Crystal & Space group & Case & Functional & Result \\
\hline
monoclinic Na$_3$LiHf$_2$S$_6$ & C2/m & substitutional vanadium on the Hf site & ML-r2SCAN, against HSE06's band edges & trap depth of the deepest defect level, relative to the nearest band edge 1.21 eV \\
orthorhombic TaNb$_3$Ru$_2$ & Cmmm & - & ML-r²SCAN & ε$_2$^inter(1.25 eV) 50.8 \\